Properties predicted by machine learning for known or invented materials (not calculations).

We ran ML-r2SCAN on Sc$_2$GaAs (Cmcm, no. 63) and found that its lowest plasmon excitation energy is 15.7 eV. When La$_6$Pd$_2$Cu (C2/m, no. 12) is calculated with ML-r2SCAN+rVV10, the lowest plasmon excitation energy is 10.7 eV. We ran ML-r2SCAN on Y4RuPt2 (R-3m) and found that its lowest plasmon excitation energy is 11.7 eV. When CaCuGa$_6$ (P4/mmm, no. 123) is calculated with ML-r2SCAN, the lowest plasmon excitation energy is 13.9 eV. We ran ML-r2SCAN on Ca6MgCuAu2 (R-3) and found that its lowest plasmon excitation energy is 8.5 eV. We ran ML-r2SCAN on La2Zn3Ga5 (Ibam) and found that its lowest plasmon excitation energy is 13.3 eV. When La$_{12}$Pd$_6$Al (Im$\bar{3}$, no. 204) is calculated with ML-r2SCAN, the lowest plasmon excitation energy is 10.5 eV. When Sr$_3$Ag$_4$Al$_2$ (C2/m, no. 12) is calculated with ML-r2SCAN, the lowest plasmon excitation energy is 8.8 eV.